{"formula": "MnY₄OS₆", "sg": "P6₃mc, No. 186", "case": "Mn–Y antisite pair, charge: 0", "xc": "ML-r2SCAN", "energy to exchange two nearby atoms [eV]": 1.5}
{"formula": "IrNi₃", "sg": "Cmmm, No. 65", "case": "Ni–Ir antisite pair, charge: 0", "xc": "ML-r2SCAN", "energy to exchange two nearby atoms [eV]": -0.1}
{"formula": "NiMnSi₂", "sg": "P2₁, No. 4", "case": "Mn–Ni antisite pair, charge: 0", "xc": "ML-r²SCAN+rVV10", "energy to exchange two nearby atoms [eV]": 0.3}
{"formula": "AlBiTeO₆", "sg": "P312, No. 149", "case": "Al–Te antisite pair, charge: 0", "xc": "ML-r2SCAN", "energy to exchange two nearby atoms [eV]": 1.9}
{"formula": "InLu₂Si₂", "sg": "P4/mbm, No. 127", "case": "Lu–Si antisite pair, charge: 0", "xc": "ML-r2SCAN", "energy to exchange two nearby atoms [eV]": 3.8}
{"formula": "Cd₂YSe₂S₂", "sg": "P222₁, No. 17", "case": "Cd–Y antisite pair, charge: 0", "xc": "ML-r2SCAN", "energy to exchange two nearby atoms [eV]": 0.8}
{"formula": "Ga₂Zn₂Ba", "sg": "P2₁/c, No. 14", "case": "Ga–Zn antisite pair, charge: 0", "xc": "ML-r2SCAN", "energy to exchange two nearby atoms [eV]": 0.2}
{"formula": "Hf₃VSi₄", "sg": "P2₁/m, No. 11", "case": "V–Hf antisite pair, charge: 0", "xc": "ML-r2SCAN", "energy to exchange two nearby atoms [eV]": 1.1}
{"formula": "Zn₃TeO₄Se₂", "sg": "P4mm, No. 99", "case": "Te–Zn antisite pair, charge: 0", "xc": "ML-r2SCAN", "energy to exchange two nearby atoms [eV]": 2.5}
{"formula": "Pd₃Ge", "sg": "Pmmn, No. 59", "case": "Pd–Ge antisite pair, charge: 0", "xc": "ML-r2SCAN", "energy to exchange two nearby atoms [eV]": 1.8}
{"formula": "IrV₂B", "sg": "Cmcm, No. 63", "case": "Ir–V antisite pair, charge: 0", "xc": "ML-r2SCAN", "energy to exchange two nearby atoms [eV]": 2.1}
{"formula": "Sn₃Au", "sg": "R-3m, No. 166", "case": "Sn–Au antisite pair, charge: 0", "xc": "ML-r2SCAN", "energy to exchange two nearby atoms [eV]": 0.8}
{"formula": "PbGa₂C", "sg": "R-3m, No. 166", "case": "Pb–Ga antisite pair, charge: 0", "xc": "ML-r2SCAN", "energy to exchange two nearby atoms [eV]": 1.2}
{"formula": "RhLiS₂", "sg": "Fd-3m, No. 227", "case": "Li–Rh antisite pair, charge: 0", "xc": "ML-r²SCAN+rVV10", "energy to exchange two nearby atoms [eV]": 1.7}
{"formula": "TiHf₃O₈", "sg": "I-42m, No. 121", "case": "Ti–Hf antisite pair, charge: 0", "xc": "ML-r2SCAN", "energy to exchange two nearby atoms [eV]": 0.4}
{"formula": "V₂Al₃Sc₂Y₂Ge₃", "sg": "P1, No. 1", "case": "V–Ge antisite pair, charge: 0", "xc": "ML-r2SCAN", "energy to exchange two nearby atoms [eV]": 1.7}
{"formula": "Ca₂O₂Se₆", "sg": "P2₁/c, No. 14", "case": "O–Se antisite pair, charge: 0", "xc": "ML-r2SCAN", "energy to exchange two nearby atoms [eV]": 2.3}
{"formula": "MnSbO₃", "sg": "Pnma, No. 62", "case": "Mn–Sb antisite pair, charge: 0", "xc": "ML-r²SCAN+U", "energy to exchange two nearby atoms [eV]": 1.3}
{"formula": "TiCaN₂", "sg": "Pmmn, No. 59", "case": "Ca–Ti antisite pair, charge: 0", "xc": "ML-r2SCAN", "energy to exchange two nearby atoms [eV]": 2.9}
{"formula": "C₃H₈ON₂", "sg": "Fdd2, No. 43", "case": "C–N antisite pair, charge: 0", "xc": "ML-r2SCAN", "energy to exchange two nearby atoms [eV]": 0.7}
{"formula": "GaScTeO₆", "sg": "P321, No. 150", "case": "Te–Ga antisite pair, charge: 0", "xc": "ML-r2SCAN", "energy to exchange two nearby atoms [eV]": 2.6}
{"formula": "Ni₁₃Eu₃B₂", "sg": "P6/mmm, No. 191", "case": "Ni–B antisite pair, charge: 0", "xc": "ML-r2SCAN", "energy to exchange two nearby atoms [eV]": 1.0}
{"formula": "Co₆BeHf₂B₁₁", "sg": "Immm, No. 71", "case": "B–Co antisite pair, charge: 0", "xc": "ML-r2SCAN", "energy to exchange two nearby atoms [eV]": 3.2}
{"formula": "Fe5Ge2", "sg": "C2/m", "case": "Ge and Fe on each other's sites, charge: 0", "xc": "ML-r2SCAN", "energy to exchange two nearby atoms [eV]": 1.2}